Calculated results with some random noise added

Calculations on substitutional Cu on the Ni sublattice diffusing with a Ni vacancy in NiSi (Pnma) (orthorhombic) with approximate r2SCAN yield a diffusion barrier (along [0 1 0]) of 2.29 eV.
Calculations on interstitial Mo diffusion in SiC (F-43m) (3C, charge 0) with approximate HSE06 yield a rate-limiting migration barrier (in all three dimensions) of 3.09 eV.
Calculations on the interstitial Cl atom [-1] in bulk 2H-MoS2 with approximate HSE06 (remark: r2SCAN's barrier changed by -0.26 eV from the smaller supercell to the larger, so it may not be converged in the cell's size) yield a diffusion barrier (within the (0 0 1) plane) of 1.6 eV.
Calculations on Pd interstitial carrying total charge 0 in diamond with approximate r2SCAN yield a migration barrier (in all three dimensions) of 4.57 eV.